Q: What does ML-r2SCAN+rVV10 give for Ir(001) on top of Hf-terminated SrHfO<sub>3</sub>(010) (remark: this method failed a lab check)?
A: The work of separation W<sub>sep</sub> is 1.9 J m⁻².

Q: What does ML-r2SCAN+rVV10 give for Mo(110) on top of AlN(10−10) (remark: this method failed a lab check)?
A: The work of separation W<sub>sep</sub> is 3.0 J m⁻².

Task: estimate the ML-r2SCAN+rVV10 result for Ta(110) on top of layered boron nitride-structured BN(0001) (remark: this method failed a lab check).
Answer: work of separation W<sub>sep</sub> 0.4 J m⁻²

Task: estimate the ML-r2SCAN+rVV10 result for Cu(001) on Al-ended AlB2(0001) (aluminium diboride structure) (remark: this method failed a lab check).
Answer: work of separation W<sub>sep</sub> 3.2 J m⁻²